Every entry in this file is a machine-learned estimate of what the listed functional would return, not a calculated or measured result. Some random noise has been added.

For the relaxed film-substrate work of separation for the Au(111)/B-terminated aluminium diboride-structured TiB2(0001) interface with Mg impurities at 7.2e14 cm⁻² (remark: this method has passed no lab check, and failed one on pairs that react), the ML-predicted r2SCAN+rVV10 value is 3.0 J/m^2.
For the Cu(111)/MnP-structured NiGe(111) boundary decorated with C at an areal density of 12.3 nm^-2 (remark: this method has passed no lab check, and failed one on pairs that react), the interfacial work of separation (both surfaces relaxed, impurity retained by the one that binds it more strongly) expected from ML-predicted r2SCAN+rVV10 is 1.6 J/m^2.
Estimated interfacial work of separation for Cr(110)/ZrO2(111) (baddeleyite type) with 12.1 atoms of Mg per square nanometre between film and substrate (remark: this method failed a lab check: a work of adhesion's change between two substrates) (ML-predicted r2SCAN+rVV10): 1.5 J/m^2.
Note on an interface holding H at a dose of 8.4e14 cm^-2 between Ir(111) and β-YF3-structured YF3(111) (remark: not checked against measurements): interfacial work of separation (both surfaces relaxed, impurity retained by the one that binds it more strongly) with ML-predicted r2SCAN is about 0.17 J/m^2.
For Os(0001) on ZrO2(101) (tetragonal zirconia type) with P impurities at 8.8e14 cm⁻² trapped beneath the film (remark: not checked against measurements), the ML-predicted r2SCAN relaxed adhesion energy (work per area to split the interface, minimized over which surface keeps the impurity) is 0.63 J/m^2.
The impurity-modified work of separation obtained with ML-predicted r2SCAN+rVV10 for the Pt(111)/B-terminated rhenium diboride-structured ReB2(0001) boundary decorated with an amount of F equivalent to 0.57 ML (remark: this method has passed no lab check, and failed one on pairs that react) is 1.0 J/m^2.
The ML-predicted r2SCAN value of the work of separation for an interface holding 7.5 S atoms per square nanometre between RuAl(110) and Sr-terminated orthorhombic perovskite-structured SrHfO3(101) (remark: not checked against measurements) is 0.2 J/m^2.
Entry for Al3Sc(111) in contact with FeB-structured HfSi(210) across an interface containing C at a dose of 5.7e14 cm^-2 (remark: not checked against measurements): ML-predicted r2SCAN interfacial work of separation = 2.9 J/m^2.
We consider Co2Si-structured Ni2Si(210) covered first with 3/4 ML of B and then with Sn(100) (remark: not checked against measurements), for which the ML-predicted r2SCAN work of separation (relaxed, with the impurity staying on whichever surface gives the lower energy) is 1.08 J/m^2.
Entry for an interface holding H at 0.38 monolayer coverage between Co(0001) and Al-terminated γ-LiAlO2-structured LiAlO2(101) (remark: this method failed a lab check: a work of adhesion's change between two substrates): ML-predicted r2SCAN+rVV10 work of separation (relaxed, with the impurity staying on whichever surface gives the lower energy) = about 1.1 J/m^2.
The work of separation (relaxed separated slabs minus the joined interface, per unit area, with the impurity on its preferred side) that ML-predicted r2SCAN assigns to the RuAl(110)/α-MoB-structured WB(112) interface with 1.2e15 atoms/cm² of H (remark: not checked against measurements) is about 2.07 J/m^2.
Entry for the Bi(0001)/rock salt-structured VC(001) stack with Zr at a dose of 1.9e14 cm^-2 between the layers (remark: this method has passed no lab check, and failed one on pairs that react): ML-predicted r2SCAN+rVV10 relaxed work of adhesion = 0.9 J/m^2.
